Approximate values from a learned model for known or invented materials (not simulated directly):

Calculations on CuSiF₆ [R-3, no. 148] with ML-r²SCAN yield an electron polaron mass of 7.5 m_e.